Surrogate-model predictions for known or invented materials (not calculations).

Calculations on Cs<sub>2</sub>SiCl<sub>5</sub>Br (I4mm) with ML-r2SCAN+rVV10 shifted to the HSE06 gap yield a refractive index at 589 nm (across c) of 1.78.

Calculations on Li<sub>7</sub>As<sub>2</sub>I (R3m) with ML-r2SCAN shifted to the HSE06 gap yield a refractive index at 589 nm (across c) of 2.65.

Calculations on RbU<sub>2</sub>O<sub>5</sub>F (P4/mmm) with ML-r2SCAN+U shifted to the HSE06 gap yield a refractive index at 589 nm (across c) of 1.96.

With ML-r2SCAN shifted to the HSE06 gap, we obtain for AgHg<sub>2</sub>GaS<sub>4</sub> (I-42m) a refractive index at 589 nm (across c) of 2.84.

With ML-r2SCAN shifted to the HSE06 gap, we obtain for K<sub>2</sub>SnUO<sub>6</sub> (R3) a refractive index at 589 nm (across c) of 1.98.

Calculations on LiSr<sub>6</sub>Ga<sub>6</sub>TaO<sub>18</sub> (R-3) with ML-r2SCAN shifted to the HSE06 gap yield a refractive index at 589 nm (across c) of 1.82.

With ML-r2SCAN shifted to the HSE06 gap, we obtain for Bi<sub>2</sub>MnTe<sub>4</sub> (R-3m) a refractive index at 589 nm (across c) of 6.04.

Calculations on BeCdSiGeN<sub>4</sub> (I-42m) with ML-r2SCAN shifted to the HSE06 gap yield a refractive index at 589 nm (across c) of 2.23.

Calculations on CdMg3(CO3)4 (R32) with ML-r2SCAN shifted to the HSE06 gap yield a refractive index at 589 nm (across c) of 1.74.

With ML-r2SCAN shifted to the HSE06 gap with spin–orbit coupling, we obtain for FrPbP (R3m) a refractive index at 589 nm (across c) of 3.83.

Calculations on K2GaIrO6 (I4/mmm) with ML-r2SCAN+U shifted to the HSE06 gap yield a refractive index at 589 nm (across c) of 3.26.

Calculations on BeBi<sub>2</sub>SnO<sub>6</sub> (R3) with ML-r2SCAN shifted to the HSE06 gap with spin–orbit coupling yield a refractive index at 589 nm (across c) of 2.41.

With ML-r2SCAN shifted to the HSE06 gap with spin–orbit coupling, we obtain for RbBiTe2 (R-3m) a refractive index at 589 nm (across c) of 4.48.

Calculations on Al<sub>2</sub>InGa<sub>6</sub>SbP<sub>8</sub> (P-4m2) with ML-r2SCAN+rVV10 shifted to the HSE06 gap yield a refractive index at 589 nm (across c) of 3.43.

With ML-r2SCAN+rVV10 shifted to the HSE06 gap, we obtain for Ga2Te3 (R3) a refractive index at 589 nm (across c) of 3.77.

Calculations on SrCa<sub>3</sub>S<sub>4</sub> (P6<sub>3</sub>/mmc) with ML-r2SCAN+rVV10 shifted to the HSE06 gap yield a refractive index at 589 nm (across c) of 2.19.

With ML-r2SCAN+rVV10 shifted to the HSE06 gap, we obtain for Al<sub>4</sub>Sb<sub>3</sub>As (I-42m) a refractive index at 589 nm (across c) of 3.51.

With ML-r2SCAN+rVV10 shifted to the HSE06 gap, we obtain for ZnSi2Te4 (I-42m) a refractive index at 589 nm (across c) of 3.65.

Calculations on RbLiAmNbO<sub>5</sub> (P4/nmm) with ML-r2SCAN shifted to the HSE06 gap yield a refractive index at 589 nm (across c) of 1.93.

Calculations on Cs<sub>3</sub>Sc<sub>3</sub>Cd<sub>2</sub>Te<sub>8</sub> (R3) with ML-r2SCAN+rVV10 shifted to the HSE06 gap yield a refractive index at 589 nm (across c) of 2.99.

With ML-r2SCAN+rVV10 shifted to the HSE06 gap, we obtain for C6H18B3Br6N3Si3 (R3c) a refractive index at 589 nm (across c) of 1.74.

With ML-r2SCAN shifted to the HSE06 gap, we obtain for Cs<sub>4</sub>Sb<sub>3</sub>AsS<sub>8</sub> (R-3m) a refractive index at 589 nm (across c) of 2.83.

Calculations on Rb<sub>2</sub>LiAu<sub>3</sub>F<sub>12</sub> (R-3m) with ML-r2SCAN shifted to the HSE06 gap yield a refractive index at 589 nm (across c) of 1.62.

Calculations on Mg2O(OH)2 (P-3m1) with ML-r2SCAN+rVV10 shifted to the HSE06 gap yield a refractive index at 589 nm (across c) of 1.62.

With ML-r2SCAN shifted to the HSE06 gap, we obtain for K3TlPu2O9 (P-3m1) a refractive index at 589 nm (across c) of 2.82.

Calculations on MoO<sub>3</sub> (P4/nmm) with ML-r2SCAN shifted to the HSE06 gap yield a refractive index at 589 nm (across c) of 2.91.

Calculations on RbLiTlBi (R3m) with ML-r2SCAN+rVV10 shifted to the HSE06 gap yield a refractive index at 589 nm (across c) of 4.22.

With ML-r2SCAN shifted to the HSE06 gap, we obtain for Cs<sub>8</sub>TiO<sub>6</sub> (R-3) a refractive index at 589 nm (across c) of 1.93.

Calculations on KCrS2 (P63/mmc) with ML-r2SCAN shifted to the HSE06 gap yield a refractive index at 589 nm (across c) of 2.74.

Calculations on Mn<sub>3</sub>PSe<sub>4</sub>F<sub>3</sub> (R3) with ML-r2SCAN shifted to the HSE06 gap yield a refractive index at 589 nm (across c) of 2.79.

With ML-r2SCAN shifted to the HSE06 gap, we obtain for Na2Sn2Ge2O7 (P-3m1) a refractive index at 589 nm (across c) of 2.08.

With ML-r2SCAN shifted to the HSE06 gap, we obtain for KZnGa<sub>3</sub>P<sub>4</sub> (R3m) a refractive index at 589 nm (across c) of 3.32.